Q: What does ML-DFT (r2SCAN) give for Co2 Ir1 Pd1 in Cmcm?
A: The shear-wave speed c_s is 2.56 km s⁻¹.

Task: estimate the ML-DFT (r2SCAN) result for Ba1 Bi2 in C2/c.
Answer: shear-wave speed c_s 1.41 km s⁻¹

Task: estimate the ML-r2SCAN+U result for Ba2 Mn1 Mo1 O6 in Fm-3m.
Answer: shear-wave speed c_s 3.25 km s⁻¹

Q: What does ML-DFT (r2SCAN) give for Ca1 La3 Ru1 in Pm-3m?
A: The shear-wave speed c_s is 1.71 km s⁻¹.

Q: What does ML-r2SCAN+U give for Ba6 Fe1 Ir2 O12 in C2/m?
A: The shear-wave speed c_s is 2.69 km s⁻¹.

Task: estimate the ML-DFT (r2SCAN) result for W8Ga in I4/mmm.
Answer: shear-wave speed c_s 2.71 km s⁻¹

Q: What does ML-DFT (r2SCAN) give for Hf3PdIr2Al3 in P-62m?
A: The shear-wave speed c_s is 2.45 km s⁻¹.

Q: What does ML-DFT (r2SCAN) give for Ag5 Fe3 Pt8 in R-3m?
A: The shear-wave speed c_s is 1.90 km s⁻¹.

Q: What does ML-DFT (r2SCAN) give for Mn3 Ni2 O2 Rh3 in P-1?
A: The shear-wave speed c_s is 2.85 km s⁻¹.

Q: What does ML-r2SCAN+U give for Mn2V5O16 in P2/c?
A: The shear-wave speed c_s is 3.35 km s⁻¹.

Task: estimate the ML-DFT (r2SCAN) result for Ca1 F6 V1 in P-1.
Answer: shear-wave speed c_s 2.16 km s⁻¹

Q: What does ML-DFT (r2SCAN) give for Ca1 O13 Se4 in Aem2?
A: The shear-wave speed c_s is 2.05 km s⁻¹.

Task: estimate the ML-DFT (r2SCAN) result for GdGa3(BO3)4 in R32.
Answer: shear-wave speed c_s 3.59 km s⁻¹

Task: estimate the ML-DFT (r2SCAN) result for Ba2Rh3CuSb4 in P-4m2.
Answer: shear-wave speed c_s 1.94 km s⁻¹

Q: What does ML-DFT (r2SCAN) give for Pd1 Rh2 Y4 Zn1 in P4/nmm?
A: The shear-wave speed c_s is 2.16 km s⁻¹.

Q: What does ML-DFT (r2SCAN) give for Y2AgAs2O in C2/m?
A: The shear-wave speed c_s is 2.25 km s⁻¹.

Q: What does ML-DFT (r2SCAN) give for B9 Ba3 La1 O18 in P63/m?
A: The shear-wave speed c_s is 2.70 km s⁻¹.

Task: estimate the ML-DFT (r2SCAN) result for Au1 Ga2 Ir4 Mg1 in P4/mmm.
Answer: shear-wave speed c_s 2.34 km s⁻¹

Task: estimate the ML-DFT (r2SCAN) result for Cr1 La2 Pm1 S6 in P21/c.
Answer: shear-wave speed c_s 2.69 km s⁻¹

Task: estimate the ML-DFT (r2SCAN) result for Ba1 In1 O6 Te1 in P312.
Answer: shear-wave speed c_s 2.18 km s⁻¹

Q: What does ML-DFT (r2SCAN) give for Ga1 Nb1 Rh1 Zn1 in F-43m?
A: The shear-wave speed c_s is 1.70 km s⁻¹.

Q: What does ML-DFT (r2SCAN) give for Al1 Au7 Si1 Zr3 in P1?
A: The shear-wave speed c_s is 1.77 km s⁻¹.

Task: estimate the ML-DFT (r2SCAN) result for Sc3GaO6 in R-3.
Answer: shear-wave speed c_s 4.41 km s⁻¹

Task: estimate the ML-DFT (r2SCAN) result for Ca2HfTiN4 in P2/m.
Answer: shear-wave speed c_s 4.88 km s⁻¹

Task: estimate the ML-DFT (r2SCAN) result for Cd1 S1 Te4 Zn4 in Imm2.
Answer: shear-wave speed c_s 2.09 km s⁻¹

Q: What does ML-DFT (r2SCAN) give for Ca2 Mg1 S3 in C2/m?
A: The shear-wave speed c_s is 4.16 km s⁻¹.

Task: estimate the ML-DFT (r2SCAN) result for Ni4CuAl5 in P4/mmm.
Answer: shear-wave speed c_s 3.69 km s⁻¹

Q: What does ML-r2SCAN+rVV10 give for Sc4SbTe2Se in P-1?
A: The shear-wave speed c_s is 2.74 km s⁻¹.

Q: What does ML-r2SCAN+rVV10 give for H10 In9 Mo2 N1 O15 Tb1 in P-1?
A: The shear-wave speed c_s is 2.49 km s⁻¹.

Task: estimate the ML-r2SCAN+rVV10 result for La2CoC in Immm.
Answer: shear-wave speed c_s 1.80 km s⁻¹

Task: estimate the ML-DFT (r2SCAN) result for Al20 Ca1 Cr2 in Fd-3m.
Answer: shear-wave speed c_s 4.36 km s⁻¹

Q: What does ML-DFT (r2SCAN) give for Al5 Ba1 Rh2 in Cm?
A: The shear-wave speed c_s is 2.81 km s⁻¹.